Formula  Symmetry  Case  Theory  Formation energy E_f [eV]
monoclinic NaAu₄Ga₂  P2₁/c  neutral vacant Na site, μ_Na at the Na-rich limit  ML-r²SCAN  1.52
monoclinic SrCuInS₃  P2₁/m  neutral vacant S site, μ_S at the S-rich limit  ML-r²SCAN  2.63
monoclinic InCuTePt₉  Pc  neutral vacant Cu site, μ_Cu at the Cu-rich limit  ML-r²SCAN  0.68
trigonal YCuSn  P31m  neutral vacant Sn site, μ_Sn at the Sn-rich limit  ML-r²SCAN  3.48